# Surrogate-model predictions for possibly hypothetical materials (not first-principles results)

We ran ML-DFT (r2SCAN) on Mo3Rh on amorphous SiO2 (remark: a learned potential made the glass; this method failed a lab check) and found that its EWF is 4.2 eV.
We ran ML-DFT (r2SCAN) on the amorphous hafnium oxide–Lu<sub>3</sub>W interface (remark: a learned potential made the glass; this method failed a lab check) and found that its EWF is 3.3 eV.
When crystalline Ca3Zn on amorphous ZrO2 is calculated with ML-DFT (r2SCAN) (remark: a learned potential made the glass; this method failed a lab check), the EWF is 3.5 eV.
When PtTi on amorphous SiO2 is calculated with ML-DFT (r2SCAN) (remark: a learned potential made the glass; this method failed a lab check), the EWF is 4.0 eV.
When the amorphous hafnium oxide–Cd<sub>3</sub>Fe interface, with 4.5 O/nm² at the interface is calculated with ML-DFT (r2SCAN) (remark: a learned potential made the glass; this method failed a lab check), the EWF is 4.7 eV.
We ran ML-DFT (r2SCAN) on Ta3Ti on amorphous HfO2 with 7 O/nm² between them (remark: a learned potential made the glass; this method failed a lab check) and found that its EWF is 3.8 eV.
We ran ML-DFT (r2SCAN) on Hf3Cr on amorphous ZrO2 (remark: a learned potential made the glass; this method failed a lab check) and found that its EWF is 3.7 eV.
We ran ML-DFT (r2SCAN) on largely disordered Zr3Rh on amorphous Al2O3 (remark: a learned potential made the glass; this method failed a lab check) and found that its EWF is 3.6 eV.